At the ML-r2SCAN+rVV10 level, C14H14CdCl2N2O [P-1] shows a shear modulus of 5.8 GPa.
According to ML-r2SCAN+rVV10 with HSE06 band edges, nickel(111) bonded to B-type pentoxide-structured tantalum pentoxide (110) has an Ec − EF at the interface of 1.87 eV.
At the ML-RPBE level, the (11-20) surface of Tl2Bi4P3N3 [R32] shows an E_ads(H) from RPBE of -0.32 eV.
According to ML-r2SCAN with HSE06's shift, amorphous Te45Ge27Se22Sb6 (remark: a learned potential made the glass; this method failed a lab check) has an estimated Tauc-plot optical bandgap of 0.76 eV.
At the ML-r2SCAN+rVV10 level, single-layer bismuth selenide in contact with iridium oxide (110) shows an unrelaxed interfacial cleavage energy of 1.09 J/m^2.
According to ML-r2SCANh, In2SbP [#122] has a static dielectric constant κ of 14.4.
At the ML-r2SCAN+rVV10 with HSE06 band edges level, R-3m Bi(0001) on Pca21 ZrO2(110) (remark: this method failed a lab check) shows an Ec − EF at the interface of 2.32 eV.
According to ML-r2SCAN meta-GGA, amorphous Co73W15B9La3 (remark: a learned potential made the glass; the modulus is about 15% above a fully relaxed glass's) has a Young's modulus of 159 GPa.
According to ML-r2SCAN meta-GGA, GdTa3Be2B2O11 [#1] has an effective mass of electrons of 7.4 m_e.
According to ML-r2SCAN meta-GGA, Li3Ag2Al5S10 [#122] has an estimated band-gap energy of 3.28 eV.
At the ML-r2SCAN meta-GGA level, Cs2SrCl4 (011) [#63] shows a VBM depth below vacuum of 6.47 eV.
According to ML-r2SCAN meta-GGA, the (010) surface of Ti3MoRh [Cmcm] has a work function Φ of 3.71 eV.
At the ML-r2SCAN meta-GGA level, NdCdPO [#129] shows a static dielectric constant κ of 24.3.
According to ML-r2SCAN meta-GGA, Co4Ir2F (01-18) [#166] has a work function Φ of 4.82 eV.
According to ML-r2SCAN meta-GGA, amorphous La2O3/SiO2-doped Al2O3 (13.2 mol% La2O3 and 11.3 mol% SiO2) (remark: a learned potential made the glass) has a static relative permittivity of 10.6.
At the ML-HSE06 hybrid DFT level, SrVPO6 [#163] shows an estimated band-gap energy of 2.82 eV.
According to ML-r2SCAN+rVV10, Cs3RbTaO4 [#46] has an estimated band-gap energy of 0.00 eV.
At the ML-r2SCAN meta-GGA level, a neutral N vacancy in MgSr3N4 [#12] (nitrogen chemical potential at its upper limit) shows an energy of formation of 1.03 eV.
According to ML-HSE06 + spin-orbit coupling, the germanium/GaP0.3125As0.6875 heterojunction, pseudomorphic on InP(001) (remark: this method failed a lab check) has a conduction band offset Ec(GaAs0.6875P0.3125) − Ec(Ge) of 0.23 eV.
At the ML-HSE06 hybrid DFT level, Ti3C2 [R-3m] shows an estimated band-gap energy of 0.00 eV.
At the ML-r2SCAN meta-GGA level, SrMg2GaGe [#107] shows an intraband plasma frequency of 3.96 eV.
According to ML-r2SCAN+rVV10, two-layer CrSbS4 (remark: this method failed a lab check) has a work of separation W_sep of 0.272 J/m^2.
According to ML-r2SCAN+U and HSE06, Ca3CoPt4F16 [#6] has a static dielectric constant κ of 6.53.
According to ML-r2SCAN+U on a learned potential's paths, interstitial O (O_i) diffusion in GeIr2O7 [#14] (path: the easiest) has a diffusion energy barrier of 0.79 eV.